# ML estimates for known or invented materials

* Au(001) on W2B(101) (CuAl2 structure): ML-r2SCAN+rVV10 (remark: this method failed a lab check) ideal work of separation (W$_{sep}$) 3.60 J/m²
* NaCaSnTaN$_4$ (R3m, #160): ML-r2SCAN+rVV10 E$_f$ -0.84 eV atom⁻¹
* HfO$_2$–crystalline W$_3$ScN$_4$ interface, with 4.5 O/nm² at the interface: ML-r2SCAN meta-GGA (remark: a learned potential made the glass; this method failed a lab check) gate electrode EWF 4.54 eV
* In$_2$VF$_6$ (C2/m, #12), (001) surface plane, from the bulk band edges: ML-HSE06 hybrid DFT IP 5.18 eV
* glassy Zn$_{0.65}$In$_{0.29}$W$_{0.06}$O$_{1.265}$: ML-r2SCAN+rVV10 (remark: a learned potential made the glass) density (d) 6.25 g/cc
* La$_3$Fe$_{14}$Co$_2$Pd$_3$Pt (P1, #1): ML-r2SCAN meta-GGA K$_0$ 116 GPa
* NdPdGa (P$\bar{6}$2m, #189), Ga–Nd exchange defect, charge: 0: ML-r2SCAN meta-GGA E$_f$ (close antisite pair) 2.03 eV
* Ag (silver) (P6$_3$/mmc, #194), single magnesium impurity atom: ML-r2SCAN meta-GGA enthalpy of dissolution of the solute from its elemental form -0.48 eV
* ML GaSe/Mo (100): ML-r2SCAN+rVV10 with HSE06 band edges (remark: this method failed a lab check) n-type barrier height 1.61 eV
* ZnOs$_3$ (Pm$\bar{3}$m, #221), (111) surface plane: ML-r2SCAN meta-GGA workfunction 5.13 eV
* ML BiOCl/PdTe$_2$: ML-r2SCAN+rVV10 unrelaxed separation energy per unit area 0.22 J/m²
* hexagonal Mg (0001)/orthorhombic SiSe$_2$ (010) interface: ML-r2SCAN+rVV10 with HSE06 band edges (remark: this method failed a lab check) n-type barrier height 0.38 eV
* Na2LiAsBr6 (P4/m): ML-r2SCAN+rVV10 average electron effective mass 0.82 m₀
* rock-salt NdTe (100)/Sr$_2$BeSb$_2$ (110) [Ibam] interface: ML-r2SCAN+rVV10 with HSE06 band edges (remark: this method failed a lab check; 4f levels left out) n-type barrier height 0.41 eV
* β-NaN$_3$ (01$\bar{1}$2) on an orthorhombic LaAsTe (001) substrate: ML-r2SCAN+rVV10 (remark: this method failed a lab check) separation work 0.48 J/m²
* RhSbTe (P2$_1$3, #198), (100) surface plane: ML-BEEF-vdW, on RPBE's structures BEEF-vdW hydrogen adsorption energy E$_{ads}$ -0.01 eV